Formula, Symmetry, System, Functional, Remark, Result
amorphous Si61La21Mg10B8 oxide, -, -, ML-r2SCAN, a learned potential made the glass, static k value 8.3
ordered AgAlSe1.5S0.5, C2, P_S defect, "an ML model of the study of a defect (r2SCAN, against HSE06's band edges)", further charges may be stable, "defect formation energy E_f (E_F at midgap, most favorable chemical potentials) 0.95 eV"
tantalum hafnium germanium oxide glass (Ta0.67Hf0.29Ge0.04O2.335), -, -, ML-r2SCAN, a learned potential made the glass, static k value 17.6
ordered In0.75Al0.25P, P-43m, Be_i defect, "an ML model of the study of a defect (r2SCAN, against HSE06's band edges)", further charges may be stable, "defect formation energy E_f (E_F at midgap, most favorable chemical potentials) 1.86 eV"
Pt3Ni on amorphous ZrO2 with 7 O/nm² between them, -, -, ML-r2SCAN, a learned potential made the glass, ideal work of separation with unrelaxed surfaces 2.19 J/m2
Ca3 Mg9 O28 Sn2 Zr6, Cm, -, ML-r2SCAN, -, ε(0) 15.3
B1 Cd1 Cu1 Mg4 S7, P-1, -, ML-DD-r2SCANH with spin-orbit coupling, -, predicted energy gap 3.49 eV
"As-Te-Se glass (30 at.% Te and 22 at.% Se, balance As)", -, -, ML-r2SCAN+rVV10, a learned potential made the glass, formation energy 0.07 eV atom⁻¹
(0 1 0) Mn1 Nb1 O8 Pb2 surface, Cmmm, from the bulk band edges, ML-r2SCAN+U, -, VBM depth below vacuum 6.71 eV
monolayer WSSe (S side down) on Ag(110), -, -, ML-r2SCAN+rVV10 with HSE06 band edges, this method failed a lab check, n-SBH 0.29 eV
Br2 Cd1 Cl8 Hg2 I14 In2 Sn6, P-1, -, ML-HSE06+D3, -, formation energy -0.71 eV atom⁻¹
Ca1 Se3 Ta4, Pmmm, -, ML-HSE06, -, predicted energy gap 0.00 eV